Approximate values: calculated results with some random noise added.

At the approximate r2SCAN level, the pair binding energy (energy cost of separating the pair) for (Al$_\text{Si}$-H$_\text{i}$) (q = 0) formed from Al$_\text{Si}$ (q = -1) + H$_\text{i}$ (q = +1) for the Al-H pair (Al$_\text{Si}$–H$_\text{i}$) in 4H-carborundum (P6$_3$mc, No. 186) is 1.24 eV.
Within approximate r2SCAN (VASP, relaxed), the Φ$_{Bn}$ shift for Sb_Si at the a-Ti$_{0.50}$Si$_{0.50}$/Si contact (sample 7, plane 1, site 1, neighbours: 3 Ti, 3 Si) comes to about -0.14 eV.
For Mn hopping between interstitial positions in zincblende aluminium arsenide (F$\bar{4}$3m, No. 216, q=+2, unpaired electrons: 5), we find the approximate r2SCAN ΔE$_m$ for 3D migration to be 0.97 eV.
For the pair binding energy (energy cost of separating the pair) for neutral defects of the C-Si pair (CN–SiB) in c-boron nitride, approximate HSE06 yields 5.73 eV.
Question: For the Ru (10$\bar{1}$2) grain boundary with O at interstitial site 2, what is the mean segregation energy ΔE$_{seg}$ per point defect in approximate r2SCAN (Ansatz, on a learned potential's structure, mesh ang: 32)? Answer: about -2.15 eV.
We consider a N dopant on an O site (NO) in m-hafnium(IV) oxide, for which the approximate HSE06 metastable transition level (4+/3+) below E$_c$ is about 4.07 eV.
Applied to an O dopant on a F site (OF) in fluorite calcium difluoride (remark: the host may rearrange around O_F(+1)), approximate HSE06 gives the donor level (+/0) below E$_c$ as 7.21 eV.
Approximate HSE06+SOC predicts the CBO (In$_{0.375}$Ga$_{0.625}$As$_{0.6875}$Sb$_{0.3125}$ relative to In$_{0.8125}$Ga$_{0.1875}$As) for the junction between In$_x$Ga$_{1-x}$As (x = 0.8125) and In$_{0.375}$Ga$_{0.625}$As$_{0.6875}$Sb$_{0.3125}$, strained to InP (001) to be 0.11 eV.
What does approximate HSE06+SOC give for the CBO (Al$_{0.5}$Ga$_{0.5}$As$_{0.75}$Sb$_{0.25}$ relative to In$_{0.375}$Ga$_{0.625}$As) of the junction between In$_x$Ga$_{1-x}$As (x = 0.375) and Al$_{0.5}$Ga$_{0.5}$As$_{0.75}$Sb$_{0.25}$, strained to InP (001)? about 0.74 eV.
For the Ge-Ge pair (GeC–GeC) in diamond (carbon), the approximate HSE06 pair binding energy (energy cost of separating the pair) for neutral defects is about -2.95 eV.
Modelling the Al-vacancy pair (AlMg–VO) in rocksalt magnesium monoxide with approximate HSE06, one finds that the pair binding energy (energy cost of separating the pair) for (Al$_\text{Mg}$-V$_\text{O}$) (q = +1) formed from Al$_\text{Mg}$ (q = +1) + V$_\text{O}$ (q = 0) is about 0.06 eV.
What does approximate r2SCAN give for the migration energy barrier along the [0 0 1] direction of H hopping between interstitial positions in orthorhombic disilicon dinitride oxide (Cmc2$_1$, No. 36, q=+1)? 1.99 eV.
The approximate HSE06 data give the transition level (2-/4-) below E$_c$ for Ba on Hf's site next to Ba on Hf's site in monoclinic HfO2 (P21/c) (remark: Ba_Hf–Ba_Hf(-2) has rearranged away from the named sites) as 3.42 eV.
Going by approximate r2SCAN+rVV10 with HSE06 band edges, the p-type Schottky barrier for monolayer MoSSe (Se side down) on a TaN(100) electrode (remark: this method failed a lab check: a barrier's change between two contacts, against spectra) should be about 1.2 eV.
Approximate HSE06 puts the migration barrier within the (0 0 1) plane for Co hopping between interstitial positions in hexagonal lanthanum sesquioxide (P$\bar{3}$m1, No. 164, q=+1, unpaired electrons: 2) at about 1.00 eV.
[approximate HSE06] The metastable double acceptor level (-/2-) above E$_v$ for the Si-Y pair (SiHf–YHf) in polar orthorhombic hafnium(IV) oxide (Pca2$_1$, No. 29) is about 5.26 eV.
This section concerns the As-Ge pair (AsSi–GeSi) in quartz (silicon(IV) oxide) (P3$_2$21, No. 154), whose pair binding energy (energy cost of separating the pair) for neutral defects in approximate HSE06 is -0.07 eV.
Method: approximate r2SCAN; property: interfacial segregation energy (Si bulk reference); structure: Te in place of Ge or Si at the interface of Si on Si0.75Ge0.25(001) (1.66×10¹⁴ per cm²) (remark: the alloy is an ordered stand-in); value: -0.03 eV.
